Surrogate-model predictions

[ML-estimated HSE06] alpha-quartz SiO2 [P3221], Mg on Si's site next to interstitial O (remark: shallow levels aren't counted): donor level (1+/0) above E_v = 1.37 eV
[estimated HSE06] β-Si₃N₄, Nb-for-Si substitution adjacent to a Nb-for-Si substitution (remark: shallow levels aren't counted): double donor level (2+/1+) above E_v = 2.18 eV
[ML-predicted HSE06] GaN, Mn-for-Ga substitution adjacent to a Fe-for-Ga substitution (remark: shallow levels aren't counted): donor level (1+/0) above E_v = 0.92 eV
[estimated HSE06] c-BN, Sn-for-B substitution adjacent to a Ga-for-B substitution (remark: shallow levels aren't counted): acceptor level (0/1−) above E_v = 5.08 eV
[surrogate HSE06] α-quartz GeO₂, Sc-for-Ge substitution adjacent to a S-for-O substitution (remark: shallow levels aren't counted): acceptor level (0/1−) above E_v = 2.93 eV
[ML-estimated HSE06] Si, Cu interstitial adjacent to the Cu interstitial (remark: shallow levels aren't counted): donor level (1+/0) above E_v = 0.67 eV
[ML-estimated HSE06] ordered Hf₀.₅Zr₀.₅O₂ [Pc, no. 7], Re-for-Zr substitution adjacent to a N-for-O substitution, ordered alloy phase (remark: shallow levels aren't counted): donor level (1+/0) above E_v = 3.33 eV
[estimated HSE06] 4H-SiC [P6₃mc, no. 186], Cr interstitial adjacent to an Al-for-Si substitution (remark: shallow levels aren't counted): donor level (1+/0) above E_v = 1.58 eV
[ML-predicted HSE06] bixbyite In₂O₃, C interstitial adjacent to a N-for-O substitution (remark: shallow levels aren't counted): transition level (3+/1+) above E_v = 2.2 eV
[estimated HSE06] tungstenite (WS₂) [P6₃/mmc, no. 194], Cu interstitial adjacent to an Y-for-W substitution (remark: shallow levels aren't counted): acceptor level (0/1−) above E_v = 0.29 eV
[surrogate HSE06] AlN, O-for-N substitution adjacent to a Cl-for-N substitution (remark: shallow levels aren't counted): transition level (1+/1−) above E_v = 5.2 eV
[ML-estimated HSE06] sinoite (Si₂N₂O), Na interstitial adjacent to a F-for-O substitution (remark: shallow levels aren't counted): transition level (2+/0) above E_v = 2.74 eV